Machine-learning estimates, not calculations

1. anatase TiO2, Na at a site normally held by Ti as a nearest neighbour of Sr on the Ti sublattice: ML-predicted HSE06 neutral complex dissociation energy 0.94 eV
2. rutile SnO2, Fe at a Sn site paired with a Sc atom occupying a Sn site: ML-HSE06 binding energy for Fe_Sn(+1) + Sc_Sn(0) → Fe_Sn–Sc_Sn(+1) 0.69 eV
3. bixbyite Y2O3, C at an Y site paired with a Be interstitial: ML-predicted HSE06 energy lowering upon pairing, C_Y(-1) + Be_i(0) → C_Y–Be_i(-1) 3.45 eV
4. monoclinic ZrO2 (space group P21/c), As atom occupying a Zr site paired with a missing Zr atom: ML-HSE06 stabilization energy of the pair in As_Zr(+1) + v_Zr(0) → As_Zr–v_Zr(+1) 0.55 eV
5. sapphire (Al2O3), La_Al-W_Al complex: surrogate HSE06 defect-pair binding energy for La_Al(0) + W_Al(0) → La_Al–W_Al(0) 0.29 eV
6. bixbyite In2O3 (space group Ia-3), complex of substitutional Ga on the O sublattice and Zr substituting for In: estimated HSE06 pair binding energy at total charge 0 0.63 eV
7. antiferrodistortive SrTiO3, N atom occupying an O site next to a K atom at an interstitial site: ML-estimated HSE06 energy gain upon N_O(+3) + K_i(+1) → N_O–K_i(+4) -0.04 eV
8. litharge-type SnO, Cl_i-Cl_i pair: estimated HSE06 binding energy (Fermi level at the conduction band's bottom) 0.61 eV